Estimated by a model fitted to DFT

## HfRu(100) (Pm-3m) covered by TmAu(111) (Pm-3m)
ML-r²SCAN+rVV10 results
ideal work of separation: 3.48 J/m²

## Cmcm SrSn(111) on I-42d MgGeP2(110)
ML-r²SCAN+rVV10 results
remark: this method failed a lab check: work of separation
ideal work of separation: 1.27 J/m²

## Co2Si(101) (Pnma) covered by Nb(110) (Im-3m)
ML-r²SCAN+rVV10 results
ideal work of separation: 5.21 J/m²

## Ti3AlC(100) (Pm-3m) covered by YMg(110) (Pm-3m)
ML-r²SCAN+rVV10 results
ideal work of separation: 2.4 J/m²

## TaN(100) (Fm-3m) covered by ScGe2(001) (Cmcm)
ML-r²SCAN+rVV10 results
ideal work of separation: 2.09 J/m²

## Ar(111) (Fm-3m) covered by PtO2(110) (Pnnm)
ML-r²SCAN+rVV10 results
ideal work of separation: 0.18 J/m²

## Tc(0001) (P63/mmc) covered by ZrSi2(021) (Cmcm)
ML-r²SCAN+rVV10 results
ideal work of separation: 4.12 J/m²

## Ac(100) (Fm-3m) covered by PtGe2(110) (Pnnm)
ML-r²SCAN+rVV10 results
ideal work of separation: 2.63 J/m²

## BAs(110) (F-43m) covered by SiGe(110) (F-43m)
ML-r²SCAN+rVV10 results
ideal work of separation: 1.97 J/m²

## Ti6O(10-10) (P-31c) covered by HoHg(110) (Pm-3m)
ML-r²SCAN+rVV10 results
ideal work of separation: 2.89 J/m²

## R-3m RbLaO2(10-14) on F-43m ZnS(100)
ML-r²SCAN+rVV10 results
ideal work of separation: 1.03 J/m²

## Ge(100) (Fd-3m) covered by ZnSnSb2(100) (I-42d)
ML-r²SCAN+rVV10 results
ideal work of separation: 1.08 J/m²

## Pnnm NiSb2(010) on P213 CoSi(110)
ML-r²SCAN+rVV10 results
ideal work of separation: 1.52 J/m²

## I4/mmm NbGa3(112) on P63/m Nb3Te4(10-10)
ML-r²SCAN+rVV10 results
ideal work of separation: 1.54 J/m²

## Mg(0001) on In2O3(11−20) (corundum structure)
ML-r²SCAN+rVV10 results
remark: this method failed a lab check: a work of adhesion's change between two substrates
ideal work of separation: 2.15 J/m²

## P63/m LaBr3(10-10) on R-3m RbTmS2(0001)
ML-r²SCAN+rVV10 results
ideal work of separation: 0.24 J/m²

## P-3m1 NiTe2(0001) on I4/mmm Pa(101)
ML-r²SCAN+rVV10 results
ideal work of separation: 2.37 J/m²

## InOF(101) (Fddd) covered by LaS(100) (Fm-3m)
ML-r²SCAN+rVV10 results
remark: this method failed a lab check: work of separation
ideal work of separation: 2.42 J/m²

## Fm-3m Co2FeAl(100) on P-6m2 MoP(10-10)
ML-r²SCAN+rVV10 results
ideal work of separation: 4.18 J/m²

## P6/mmm MgB2(10-10) on I41/amd ZrSiO4(110)
ML-r²SCAN+rVV10 results
remark: this method failed a lab check: work of separation
ideal work of separation: 1.8 J/m²

## Pmc21 AlInN2(010) [wurtzite (10-10)] on Pnma CaTiO3(010)
ML-r²SCAN+rVV10 results
ideal work of separation: 1.52 J/m²

## ZrTe(10-10) (P-6m2) covered by Ta2B(101) (I4/mcm)
ML-r²SCAN+rVV10 results
ideal work of separation: 1.98 J/m²

## Fm-3m BaS(100) on P4/nmm AgLaOS(001)
ML-r²SCAN+rVV10 results
ideal work of separation: 1.06 J/m²

## R-3m Ti5Al2C3(0001) on C2/c LaNbO4(110)
ML-r²SCAN+rVV10 results
remark: this method failed a lab check: work of separation
ideal work of separation: 1.63 J/m²

## KPrTe2(10-14) (R-3m) covered by LaOBr(001) (P4/nmm)
ML-r²SCAN+rVV10 results
ideal work of separation: 0.26 J/m²

## CaCN2(01-12) (R-3m) covered by BaAu2P4(001) (Fddd)
ML-r²SCAN+rVV10 results
ideal work of separation: 0.56 J/m²

## TiIr3(100) (Pm-3m) covered by LaPt2(100) (Fd-3m)
ML-r²SCAN+rVV10 results
ideal work of separation: 4.15 J/m²

## K2PtS2(001) (Immm) covered by Ca3BiN(110) (Pm-3m)
ML-r²SCAN+rVV10 results
ideal work of separation: 1.04 J/m²

## P63/mmc Zr2InN(0001) on F-43m InP(111)A
ML-r²SCAN+rVV10 results
remark: this method failed a lab check: work of separation
ideal work of separation: 3.03 J/m²

## ZrCl2(0001) (R3m) covered by Ta2GaC(0001) (P63/mmc)
ML-r²SCAN+rVV10 results
remark: this method failed a lab check: work of separation
ideal work of separation: 0.35 J/m²

## Ge(100) (Fd-3m) covered by MgB2(0001) (P6/mmm)
ML-r²SCAN+rVV10 results
remark: this method failed a lab check: work of separation
ideal work of separation: 2.43 J/m²

## BaO(100) (Fm-3m) covered by Co2AlSi2(01-11) (P-3m1)
ML-r²SCAN+rVV10 results
remark: this method failed a lab check: work of separation
ideal work of separation: 1.12 J/m²